Compound; Theory; Remark; Effective work function [eV]
BiTi deposited on a-ZrO2; ML-r2SCAN; "a learned potential made the glass; this method failed a lab check"; 3.8
crystalline Nb3YN4 deposited on a-Al2O3; ML-r2SCAN; "a learned potential made the glass; this method failed a lab check"; 3.7
crystalline Zr3ScN4 deposited on a-HfO2; ML-r2SCAN; "a learned potential made the glass; this method failed a lab check"; 3.4
crystalline W3TaC4 on amorphous ZrO2; ML-r2SCAN; "a learned potential made the glass; this method failed a lab check"; 4.0